Wherever a method is named below, the value is a machine-learned estimate of what it would give, not a calculation or measurement. Some random noise has been added.

If ML-HSE06 is used for interstitial Au next to interstitial Mo in diamond cubic Si (Fd-3m), the resulting binding energy Eb for neutral pair from neutral constituents (positive = bound) is 1.00 eV.
Based on ML-HSE06, the E_bind for neutral pair from neutral constituents (positive if bound) for an indium–lanthanum defect pair (In_Ge–La_Si) in zinc-blende SiGe (alloy in an ordered configuration) is estimated at 0.4 eV.
Q: What is the ML-HSE06 binding energy of the complex (neutral pair from neutral constituents, positive if bound) for a complex of a substitutional Cl impurity and Fe in an interstitial position in diamond cubic silicon? A: about 2.28 eV.
For Ge containing the Ta_i defect attached to a monovacancy with one Be substituted in its first shell (remark: all defects neutral), the interstitial-to-cluster binding energy expected from ML-HSE06 is 3.3 eV.
With ML-HSE06, the binding energy (positive if they attract) (between neutral defects) for the Ta-Te pair (Ta$_{\mathrm{Ge}}$–Te$_{\mathrm{Ge}}$) in diamond-cubic Ge is 1.37 eV.
The ML-HSE06 binding energy (positive if they attract) (between neutral defects) for the ($\mathrm{Al_{Ge}}$–$\mathrm{F_{Ge}}$) defect complex in zinc-blende SiGe (F$\bar{4}$3m, #216, an ordered alloy) is 1.3 eV.
For the Na–Zr complex (Na_i–Zr_i) in zinc-blende SiGe (ordered arrangement of the alloy atoms), the Eb for neutral defects (positive if bound) at the ML-HSE06 level of theory is 0.9 eV.
What does ML-HSE06 give for the incremental interstitial binding energy of an extra Na atom between lattice sites attached to the vacancy-centred B3V cluster in diamond-cubic Ge (Fd-3m) (remark: all defects neutral)? 2.9 eV.
Turning to the (Al(Ge)–W(i)) defect complex in zinc-blende SiGe (an ordered alloy), the ML-HSE06 binding energy of the complex (neutral pair from neutral constituents, energy released on pairing) amounts to 1.3 eV.
For the sequential binding energy (energy with which the preformed neutral cluster holds one further neutral interstitial) for a vacancy decorated with four B on adjacent substitutional sites in diamond-cubic Ge (Fd-3m) after capturing the B interstitial, the ML-HSE06 value is 3.8 eV.
[ML-HSE06] The binding energy of the complex (neutral defects, energy cost of separating the pair) for the (F_i–Sc_Si) defect complex in zinc-blende SiGe (an ordered alloy) is 1.4 eV.
Entry for molybdenum at an interstitial site paired with molybdenum at a substitutional site in diamond cubic elemental silicon: ML-HSE06 pairing energy (neutral defects, > 0 is attractive) = 1.7 eV.
The value we adopt for the ML-HSE06 binding energy (isolated defects minus complex) for neutral defects of a nearest-neighbor C_{Si}–Sc_{Si} pair in zinc-blende Si0.5Ge0.5 (ordered mixed crystal) is 0.5 eV.
Density functional theory with ML-HSE06 puts the interstitial detachment energy (cost of moving the added interstitial far from the cluster, all species neutral) for a single Nb interstitial trapped by the vacancy-dopant cluster CV in diamond-cubic Ge (Fd-3m) at about 4.4 eV.
What does ML-HSE06 give for the total cluster binding energy of a single CBe2V defect in Si (remark: all defects neutral)? about 3.4 eV.
Note that the ML-HSE06 incremental binding energy (separate cluster and interstitial minus the combined complex, all neutral) for the vacancy-centred SiV cluster in Ge after capturing interstitial Fe is 3.8 eV.
